According to ML-r2SCAN+rVV10, Rb2SeF8 (P-1, #2) has a F_vib including zero-point energy at 100 K of 45.6 meV atom⁻¹.
At the ML-DFT (r2SCAN) level, CaHg2Pt3F18 (Cc, #9) shows a F_vib including zero-point energy at 100 K of 47.9 meV atom⁻¹.
At the ML-r2SCAN+rVV10 level, Mg2HgZnSe4 (I-42m) shows a F_vib including zero-point energy at 100 K of 22.9 meV atom⁻¹.
According to ML-DFT (r2SCAN), disilicon dinitride oxide (Si2ON2) (Cmc21, #36) has a F_vib including zero-point energy at 100 K of 114.1 meV atom⁻¹.
According to ML-r2SCAN+U, Cu2FeSbO6 (R3, #146) has a F_vib including zero-point energy at 100 K of 64.6 meV atom⁻¹.
At the ML-DFT (r2SCAN) level, CaCu3Al2Sb2O12 (Pn-3, #201) shows a F_vib including zero-point energy at 100 K of 72.4 meV atom⁻¹.
At the ML-DFT (r2SCAN) level, cadmium iodate (Cd(IO3)2) (P21, #4) shows a F_vib including zero-point energy at 100 K of 56.7 meV atom⁻¹.
At the ML-DFT (r2SCAN) level, Na4OI2 (P-1, #2) shows a F_vib including zero-point energy at 100 K of 21.9 meV atom⁻¹.
According to ML-DFT (r2SCAN), BaC4N6 (P2/m, #10) has a F_vib including zero-point energy at 100 K of 116.0 meV atom⁻¹.
At the ML-DFT (r2SCAN) level, CrRh (Cmmm, #65) shows a F_vib including zero-point energy at 100 K of 31.4 meV atom⁻¹.
According to ML-DFT (r2SCAN), Fe2YSi (F-43m, #216) has a F_vib including zero-point energy at 100 K of 31.0 meV atom⁻¹.
According to ML-r2SCAN+U, Li2CrF4 (P6mm, #183) has a F_vib including zero-point energy at 100 K of 54.1 meV atom⁻¹.
According to ML-DFT (r2SCAN), LaAg3Se3 (P-6c2, #188) has a F_vib including zero-point energy at 100 K of 8.9 meV atom⁻¹.
At the ML-r2SCAN+U level, CaV2O(NO4)2 (Pnma) shows a F_vib including zero-point energy at 100 K of 90.6 meV atom⁻¹.
At the ML-DFT (r2SCAN) level, europia (Eu2O3) (P31c, #159) shows a F_vib including zero-point energy at 100 K of 47.0 meV atom⁻¹.
According to ML-DFT (r2SCAN), AuRh2S4 (Fd-3m) has a F_vib including zero-point energy at 100 K of 37.9 meV atom⁻¹.